{"formula": "rhodium ditelluride–ML zirconium trisulfide interface", "xc": "ML-r²SCAN+rVV10", "unrelaxed work of adhesion [J/m2]": 0.28}